{"formula": "orthorhombic La2CuGa3", "sg": "Fmmm", "xc": "ML-r2SCAN", "bulk modulus B [GPa]": 70}
{"formula": "orthorhombic PbVO3Cl", "sg": "Pnma", "xc": "ML-r2SCAN+rVV10", "bulk modulus B [GPa]": 54}